Machine-learning estimates, not calculations

compound, case, method, result
3C-silicon carbide, "diffusion of Si-site Sr via Si vacancies, q = +2", ML-predicted r²SCAN, migration barrier 5.33 eV
low quartz (silica), Va_{O}-Na_{i} pair, ML-predicted HSE, E_b for (Va_{O}–Na_{i})⁰ from Va_{O}⁰ + Na_{i}⁰ (positive means attraction) 1.35 eV
alpha-alumina, Be_{Al}-Fe_{i} pair, estimated HSE, E_b for Fermi level at the conduction band minimum (positive means attraction) 0.46 eV
zincblende boron nitride, Ag_{B}-S_{N} pair, ML-HSE, E_b for (Ag_{B}–S_{N})⁻¹ from Ag_{B}⁻² + S_{N}⁺¹ (positive means attraction) 1.89 eV